About these data: all values are estimated by a machine-learned model of the named method and are neither calculated nor measured. Some random noise has been added.

In the case of a layer of AgMg(110) on a substrate of MoB(112) with hydrogen at 5.2 atoms per nm² sandwiched between them (remark: this method has passed no lab check, and failed one on pairs that react), the relaxed interfacial work of separation from surrogate r²SCAN+rVV10 is 2.0 J/m2.
For the segregation energy per atom (most stable interface position minus a position inside the semiconductor) for interstitial lithium at the interface of SiGe(100) with an overlayer of Tl (remark: an idealized interface), the surrogate r2SCAN value is -0.6 eV.
Within the surrogate r2SCAN approximation, the minimum segregation energy (interface minus semiconductor interior, at the most favourable site) for the nitrogen interstitial at the interface of Si(111) with an overlayer of Zn (remark: an idealized interface) takes the value -1.1 eV.
Going by surrogate HSE06, the association energy (neutral defects, isolated defects minus complex) for a vacancy of Zr next to Sn on Si's site in ZrSiO4 (I41/amd) should be 2.08 eV.
With exchange and correlation described by surrogate HSE06, the trap binding energy (last interstitial only, all species neutral, positive if trapped) for diamond-cubic Ge (Fd3̄m) containing the zinc interstitial attached to a vacant site bordered by three Zn in substitutional positions is 2.9 eV.
For a native nitrogen interstitial neighboring tantalum replacing gallium (Nᵢ–Ta_Ga) in wurtzite gallium nitride (P6₃mc, #186), the surrogate HSE06 complex binding energy for neutral defects (energy released on pairing) is 2.9 eV.
For an overlayer of Au(111) on V-terminated SrVO3(001) with an amount of sulfur equivalent to 3/4 ML at the buried interface (remark: this method has passed no lab check, and failed one on pairs that react), the relaxed work of adhesion at the surrogate r²SCAN+rVV10 level of theory is about 1.1 J/m2.
In the case of an interface holding nitrogen impurities at 1.1e15 cm⁻² between Cu(111) and Ti-terminated TiB2(0001) (remark: this method has passed no lab check, and failed one on pairs that react), the relaxed work of adhesion from surrogate r²SCAN+rVV10 is 2.51 J/m2.
With the surrogate r2SCAN functional, the segregation energy for tin on the Si sublattice at the junction of MoNi4 and Si(111) (remark: an idealized interface) works out to -0.2 eV.
Entry for silicon-I containing an extra aluminum atom between lattice sites attached to a vacant site bordered by three N in substitutional positions (remark: all defects neutral): surrogate HSE06 binding energy of the added interstitial = about 2.85 eV.
Surrogate r2SCAN work of adhesion (energy per area to part the interface into relaxed surfaces, leaving the impurity where the energy is lower) for rutile-structured TiO2(110) covered first with an amount of oxygen equivalent to 2/3 ML and then with Al(001) (remark: not checked against measurements): 2.1 J/m2.
The surrogate HSE06 result for the E_bind (neutral defects, positive means attraction) of the Mn_{i}-Sb_{Se} associate in zinc-blende ZnSe is 2.65 eV.
Surrogate HSE06 puts the binding energy E_b (neutral pair from neutral constituents, > 0 is attractive) for P_O-Pt_N in sinoite (Si2N2O) at 1.5 eV.
Checked the surrogate r2SCAN relaxed interfacial work of separation for an overlayer of Fe(110) on NiGe(011) with an amount of sulfur equivalent to 0.11 ML at the buried interface (remark: not checked against measurements) and got 2.33 J/m2.
Evaluating the binding energy (positive if they attract) (between neutral defects) for a Mo$_\text{i}$-Hf$_\text{Si}$ pair in Si with surrogate HSE06 gives about 1.57 eV.
